These calculated values have been blurred a little, so none is exact

Formula  Symmetry  System  Functional  Remark  Result
monoclinic Ga2O3  -  nearest-neighbor pair of a missing Ga atom and Ca in place of one Ga atom  approximate HSE06  Ca_Ga–v_Ga can rearrange into a lower defect; v_Ga can rearrange into a lower defect  binding energy for Ca_Ga(-1) + v_Ga(0) → Ca_Ga–v_Ga(-1) 1.53 eV
ZnTe  F-43m  substitutional Cl on the Te site paired with interstitial H at nearest-neighbour distance  approximate HSE06  -  neutral-state association energy 3 eV